Approximate values from a learned model for materials that may not exist (not calculations):

formula & theory & remark & formation energy [eV/atom] \\
\hline
amorphous iron-titanium-niobium (73 at.% Fe, 14 at.% Ti and 13 at.% Nb) & ML-DFT-r2SCAN & a learned potential made the glass & 0.1 \\